Approximate values: calculated results with some random noise added.

At the approximate DFT (r2SCAN) level, the free energy of grain boundary segregation for P dissolved in Ir at 800 K is -1.61 eV.
The approximate DFT (r2SCAN) functional places the free energy of grain boundary segregation for Se dissolved in Ru at 550 K at about -1.16 eV.
If you need the free energy of grain boundary segregation for Sc-doped hcp-Co at 850 K, approximate DFT (r2SCAN) gives -0.78 eV.
What does approximate DFT (r2SCAN) give for the free energy of grain boundary segregation of As dissolved in Pt at 700 K? -0.53 eV.
